These calculated values have been blurred a little, so none is exact

When the Mg_Al-Zn_Al pair in wurtzite AlN (P63mc) is calculated with approximate HSE06, the binding energy for Mg_Al(-1) + Zn_Al(-1) → Mg_Al–Zn_Al(-2) is -0.96 eV.